# A fitted model's guesses (not calculations)

ML-DFT (r2SCAN) run on Sc2O2Se [R-3m] finished: predicted energy band gap = 1.48 eV